Q: What does ML-hybrid DFT (HSE06) give for Ge0.25Sb0.26Te0.21Se0.28 glass (remark: a learned potential made the glass)?
A: The predicted gap without tail states is 1.4 eV.

Task: estimate the ML-r²SCAN with HSE06 band edges result for the point defect Y_i in AgYO2 (No. 166) (remark: further charges may be stable).
Answer: (0/-1) acceptor level above the valence band 3.1 eV

Q: What does ML-r²SCAN+rVV10 give for a Sb(01-12) contact to ML ZrS2?
A: The ideal work of separation (unrelaxed) is 0.4 J/m^2.

Task: estimate the ML-hybrid DFT (HSE06) result for the (20-1) surface of tavorite Fe(SO4)F (No. 15) (from the bulk band edges).
Answer: ionisation energy 10.7 eV

Task: estimate the ML-hybrid DFT (HSE06) result for KSbO2 (C2/c).
Answer: predicted band gap 3.0 eV

Q: What does ML-DFT (r2SCAN) give for Ag3Zn7Ga (No. 190)?
A: The modulus of rigidity is 32 GPa.

Q: What does ML-DFT (r2SCAN) give for a-HfO2 with a crystalline Mo3AlN4 overlayer (remark: a learned potential made the glass)?
A: The work of separation W_sep without relaxation is 2.4 J/m^2.

Task: estimate the ML-r²SCAN+rVV10 with HSE06 band edges result for N on Se's site in Cs2PtSe2 (Immm) (remark: further charges may be stable).
Answer: (0/-1) acceptor level above the valence band 1.7 eV

Q: What does an ML model of the study of adsorption in HSE06 (starting from r²SCAN's structures) give for the (112) surface of Nd2Ni3As4Ir4Rh12 (No. 47)?
A: The H adsorption energy (HSE06) is -1.0 eV.

Q: What does ML-hybrid DFT (HSE06) give for Nb3Ni4Bi2Sb2 (No. 121)?
A: The optical dielectric constant is 19.

Task: estimate the ML-r²SCAN+rVV10 with HSE06 band edges result for Ag(110) [Fm-3m] on an AgScSe2(10-10) [P-3m1] substrate, fit 2 (remark: this method failed a lab check).
Answer: n-type Schottky barrier height 0.7 eV

Q: What does ML-DD-RSH-CAM give for Tb on Mg's site in Mg2Al4Si5O18 (Cccm) (remark: further charges may be stable; 4f levels left out)?
A: The (0/-1) acceptor level above the valence band is 8.7 eV.

Task: estimate the ML model of the study of adsorption in HSE06+D4 (starting from r²SCAN's structures) result for the (11-1) surface of Y2O2(O2) (No. 12).
Answer: energy of adsorption of hydrogen from D4-corrected HSE06 0.2 eV

Task: estimate the ML-DFT (r2SCAN) result for ZrAlOxNy glass (Zr:Al = 67:33, O:N = 52:48) (remark: a learned potential made the glass).
Answer: DC dielectric constant 23

Q: What does ML-r²SCAN+rVV10 give for Cr2IrSe5 (No. 65)?
A: The K0 is 69 GPa.

Q: What does an ML model of the study of a defect (r²SCAN+rVV10, against HSE06's band edges) give for interstitial Li in AgSbSe (Pnma) (remark: further charges may be stable)?
A: The ΔEf of the defect at midgap under optimal growth conditions for its formation is 0.8 eV.

Q: What does ML-r²SCAN and r²SCAN+rVV10 give for CoGa2S4 (I-4)?
A: The optical dielectric constant is 6.1.

Task: estimate the ML-DFT (r2SCAN) result for the (110) surface of AgInSiSe4 (No. 82).
Answer: ionisation energy 6.0 eV

Q: What does ML-r²SCAN+rVV10 with HSE06 band edges give for the Zr2N2S(0001) [P6_3/mmc]/ZnS(110) [F-43m] interface?
A: The valence band offset (Zr2N2S relative to ZnS) is 0.3 eV.

Q: What does ML-DFT (r2SCAN) give for the point defect v_N^{0} in YHf3N4 (No. 166) (at the N-rich extreme)?
A: The E_f is 3.8 eV.

Q: What does ML-DFT (r2SCAN) give for the (110) surface of OsSbS (No. 14)?
A: The ionisation energy is 4.8 eV.

Task: estimate the ML-DFT (r2SCAN) result for the (151) surface of La7Cr29Co7Ir8 (No. 65).
Answer: surface energy σ 1.8 J/m^2

Task: estimate the ML-DFT (r2SCAN) result for VGeSi (Pnma).
Answer: K0 147 GPa

Q: What does ML-r²SCAN with hybrid band edges give for the ML MoTe2/a-Ta0.9Si0.1O2.45 interface (remark: a learned potential made the glass; this method failed a lab check)?
A: The conduction band discontinuity (Ta0.9Si0.1O2.45 relative to MoTe2) is 0.5 eV.